# Properties predicted by machine learning for possibly hypothetical materials (not simulated directly)

Calculations on β-Al1.5In0.25Ga0.25O3/β-Al0.75In0.25GaO3 on β-In0.25Ga1.75O3(001) with an ML model of a dielectric-dependent hybrid with spin–orbit coupling (remark: this method failed a lab check) yield a conduction band offset E_c(β-Al0.75In0.25GaO3) − E_c(β-Al1.5In0.25Ga0.25O3) of -0.42 eV.
With ML-r2SCAN+rVV10, we obtain for bromine monofluoride (BrF) (P2_12_12_1) an electron effective mass of 2.8 m_0.
Calculations on Sc8NiZn2 (C2/m) with ML-DFT-PBEsol yield a bulk resistivity at room temperature of 147 uOhm cm.
Calculations on a neutral Hf vacancy in HfAsTe (Immm) (Hf-rich) with ML-DFT-r2SCAN yield an E_form of 5.32 eV.
Calculations on MoO(PO4) (P-1) (for T = 300 K) with ML-r2SCAN+U yield a lattice thermal conductivity κ_pure of isotopically pure material of 6.5 W/(m K).
Calculations on a (001)-oriented surface of GdY17Ga6O36 (Cm) with ML-DFT-r2SCAN yield a specific surface energy of 1.29 J m-2.
Calculations on RbMn3Tl2Bi6Te6 (P-1) with ML-r2SCAN+rVV10 yield an estimated E_g of 0.48 eV.
With ML-r2SCAN+rVV10, we obtain for AgGa2Te4 (R-3m) a formation energy from the elements of -0.23 eV/atom.
Calculations on a trigonal MgCl2(0001)/orthorhombic Bi2SiO5(100) heterostructure with ML-r2SCAN+rVV10 with HSE06 band edges yield a valence band offset E_v(MgCl2) − E_v(Bi2SiO5) of -1.11 eV.
With ML-r2SCAN with HSE06's shift, we obtain for amorphous silicon aluminum oxynitride (Si0.5Al0.5O0.7N0.7) (remark: a learned potential made the glass; this method failed a lab check) an estimated Tauc-plot optical bandgap of 4.99 eV.
Calculations on Cu2NiGeO5 (C2/m) with ML-r2SCAN+U (remark: without LO-TO splitting) yield a highest optical phonon frequency at Γ of 753 cm⁻¹.
With ML-DFT-r2SCAN, we obtain for a (001)-oriented surface of La4Pd2Au5 (P2/m) a specific surface energy of 0.89 J m-2.